Estimates for ideal, clean interfaces

We ran estimated r2SCAN+rVV10 on Cmcm NbB(111) on Fm-3m Al(100) and found that its work of separation per unit area is 3.7 J/m^2.